# Approximate values from a learned model for real and hypothetical materials (not first-principles results)

| Formula | Functional | Remark | Hole barrier from the first layer into the second [eV] |
|---|---|---|---|
| Zn0.625Cd0.375Se/In0.5625Al0.4375As0.75Sb0.25 on InP(001) | ML-HSE06+SOC | this method failed a lab check | -1.01 |
| Zn0.5625Cd0.4375Se/ZnS0.375Te0.625 on InAs(001) | ML-HSE06+SOC | this method failed a lab check | -0.54 |